Estimates, from a fitted model

Columns: ML-estimated volume per atom V₀ [Å³/atom]; ML-estimated bulk modulus K [GPa]; ML-estimated linear thermal expansion coefficient [10⁻⁶ K⁻¹]; ML-estimated highest optical phonon frequency [wavenumbers]
CoTeMoS6 | 21.4 31 16.5 480
Sr0.2SnHg5.8As4Br6 | 28.6 26 26.3 240
KOsC3F3O3 | 15.96 14 26.4 1800
ScBPd3 | 13.42 170 11.4 540
RbLa2AgH10O2 | 12.36 31 21.6 2200
Na2Al0.2TlGa0.8As2 | 24.5 34 23.3 310
La0.05Os2Pr0.95Si2 (I4/mmm, tetragonal) | 17.36 140 8.8 420
Na3KO2 | 15.70 46 28.6 310
Sm3InC | 25.1 75 8.5 310
Co3Si2SnC12N22 | 16.44 43 10.5 2400
Ba3LaGdSe6 (R-3c, rhombohedral) | 30.6 47 14.0 200
tin tetrachloride | 31.7 8 28.6 400
Y2Fe15.3Cd1.7N3.1 (R-3m, rhombohedral) | 12.76 140 11.4 540
Tl1.95K0.05MoO4 (P-3m1, trigonal) | 19.46 25 26.2 870
BaFe4Ga | 17.49 74 13.8 290
SrCe2CO2 | 18.43 90 9.8 590
LaPd2Al5 | 18.24 100 13.0 350
CdH4Cl2O2 | 13.60 22 23.9 2700
LiTm2Si2O4 | 13.56 110 10.3 740
RbZn2HS2O7 | 14.43 34 20.4 1700
Fe2V3H7Si6O6 | 11.10 70 11.6 1800
SmTl2 | 26.9 53 18.7 130
K2Ba3P4O14 | 16.02 45 19.7 1100
Ca2BeTi2O7 | 10.99 150 11.4 900
BaYGeTe3 | 33.2 33 15.2 210
La8Yb5Ag3S21 | 23.0 74 11.0 340
BaCu2Ga2 | 21.5 54 16.4 200
RbPrTe2O8 | 15.21 75 10.6 800
NiV2BHO11 | 12.74 34 16.3 1800
Ba2AlBiSe5 | 29.6 41 14.2 370
FePH3SeO7 | 10.69 47 15.0 2400
Tl2ReCl6 | 26.4 22 28.2 350